# Output of a DFT surrogate for materials that may not exist (not simulated directly)

Crystal & Space group & Functional & G-modulus [GPa] \\
\hline
Ag1 Sc1 Se5 Zn3 & Pmn21 & ML-r²SCAN+rVV10 & 18 \\
Ag5 Ga1 & C2/m & ML-DFT (r2SCAN) & 24 \\
Ca2 Pt1 Y3 & P4/mmm & ML-DFT (r2SCAN) & 21 \\
Co2 Fe2 Sc3 Si3 Ta5 & I-42m & ML-DFT (PBEsol) & 88 \\
Eu1 Mg1 Pt4 & F-43m & ML-DFT (r2SCAN) & 63 \\
KDy2Bi3Pt3O14 & I4/mmm & ML-r²SCAN+rVV10 & 69 \\
Sc4RhGa12 & Im-3m & ML-DFT (r2SCAN) & 56 \\
Ba4 Ge2 O1 & I4/mmm & ML-r²SCAN+rVV10 & 19 \\
As4 Cu1 La1 Th2 & I-42d & ML-DFT (r2SCAN) & 46 \\
La1 Pt1 Zr2 & P42/nbc & ML-DFT (r2SCAN) & 32 \\
MnPdCu2 & P4/mmm & ML-DFT (r2SCAN) & 61 \\
Bi12 Mn4 Sr1 & Im-3 & ML-r²SCAN+rVV10 & 20 \\
Ga5 P6 Zn1 & Cm & ML-DFT (r2SCAN) & 43 \\
Hg2 Zr1 & P4/mmm & ML-DFT (r2SCAN) & 34 \\
K9Co7O16 & C2 & ML-r²SCAN+U & 20 \\
O3Zr4Si16Zn & P3m1 & ML-DFT (r2SCAN) & 71 \\